Estimates, from a fitted model

# ML-estimated volume per atom [Å³ per atom]; ML-estimated total thermal conductivity [W/(m K)]
NdSb2IO9 14.25 1.60
PbNa<sub>3</sub>KO<sub>4</sub> 16.54 1.81
Co<sub>6</sub>Pr<sub>14</sub>Na<sub>3</sub>O<sub>36</sub> 12.77 1.87
Ca<sub>2</sub>BaAs<sub>2</sub>H<sub>4</sub>O<sub>10</sub> 12.08 1.61
PtSn<sub>0.2</sub>Mg<sub>0.8</sub> 16.18 94
Ga<sub>2</sub>CaC<sub>2</sub> 13.80 14.3
Sr2GdMoO6 14.11 1.83
Mg<sub>0.5</sub>Ba<sub>0.5</sub>O 16.05 2.77